Surrogate-model predictions

Formula  Space group  Case  Functional  Remark  Transition level above valence band (+3/+2) [eV]
wurtzite GaN  P63mc  Hf on Ga's site next to Re on Ga's site  ML-HSE06  shallow levels aren't counted  1.08